ML estimates for materials that may not exist.

formula & theory & remark & E_form [eV per atom] \\
\hline
a-La2O3-Al2O3-SiO2-SrO (molar ratio 34.4:21.9:31.2:12.5) & ML-r2SCAN meta-GGA & a learned potential made the glass & -3.40 \\